Machine-learning estimates, not calculations

Task: estimate the estimated HSE06 result for the Ga_Si substitutional defect in the first coordination shell of As on the O sublattice in α-quartz SiO2 in P3221 (remark: shallow levels aren't counted).
Answer: transition level for +4/+2 relative to the VBM 0.73 eV